# Neural-network predictions for known or invented materials (not first-principles results)

1. PuCuAsO (R-3m): ML-r²SCAN states at Fermi level with spin-orbit coupling 0.646 per eV per atom